The ML-estimated bandgap of Ar0.9Pt0.1 is usually quoted as 7.20 eV.